Estimates for ideal, clean interfaces

* Pnma CaTiO3(001) on P3121 GeO2(10-10): estimated r2SCAN+rVV10 ideal work of separation 2.26 J m⁻²
* rhombohedral Y₂C(0001)/monoclinic Ta₆S(101̄): estimated r2SCAN+rVV10 ideal work of separation 2.36 J m⁻²